Calculated results with some random noise added

{"compound": "monoclinic HfO2", "system": "nearest-neighbor pair of scandium replacing a hafnium atom and scandium on the hafnium site", "method": "approximate HSE06", "stabilization energy of the pair in Sc_Hf(0) + Sc_Hf(0) → Sc_Hf–Sc_Hf(0) [eV]": 1.15}
{"compound": "α-GaN", "system": "nearest-neighbour configuration of a single Al atom replacing Ga and the N interstitial", "method": "approximate HSE06", "binding energy associated with Al_Ga(0) + N_i(0) → Al_Ga–N_i(0) [eV]": -0.01}
{"compound": "silicon", "system": "single Bi atom replacing Si in the first coordination shell of substitutional Sb on the Si site", "method": "approximate HSE06", "energy gain upon Bi_Si(+1) + Sb_Si(+1) → Bi_Si–Sb_Si(+2) [eV]": -1.18}
{"compound": "alpha-Al2O3", "space_group": "R-3c", "system": "carbon on the oxygen site next to a Ca_Al substitution", "method": "approximate HSE06", "remark": "C_O–Ca_Al(-3) has rearranged away from the named sites", "binding energy at E_F = the conduction band's bottom [eV]": -0.69}
{"compound": "3C-SiC", "system": "B_Si substitutional defect next to the V_Si defect", "method": "approximate HSE06", "remark": "B_Si–v_Si(0) can rearrange into a lower defect; B_Si–v_Si can rearrange into a lower defect; v_Si can rearrange into a lower defect", "binding energy (Fermi level at mid-gap) [eV]": 0.22}
{"compound": "Hf0.5Zr0.5O2 in hafnia's polar orthorhombic form, with Hf and Zr in alternate (001) planes", "system": "F_O-V_O pair", "method": "approximate HSE06", "0/-3 ionization level above the VBM [eV]": 4.73}
{"compound": "beta-Ga2O3", "space_group": "C2/m", "system": "complex of Ti at a Ga site and an extra, interstitial H atom", "method": "approximate HSE06", "complex binding energy with E_F at mid-gap [eV]": -0.57}